{"formula": "P4/mmm TaRu(101) on P2_1/m ZrSe3(001)", "xc": "ML-r2SCAN+rVV10", "remark": "this method failed a lab check", "work per unit area to separate the interface into two free surfaces [J m-2]": 2.1}
{"formula": "BiMg2SbTe5", "sg": "Imm2, No. 44", "xc": "ML-HSE06", "estimated electronic band gap [eV]": 0.9}